amorphous 36.6Al₂O₃-59.2ZrO₂-4.2P₂O₅ (mol%) / ML-r2SCAN+rVV10 (remark: a learned potential made the glass) / density 4.21 g/cm³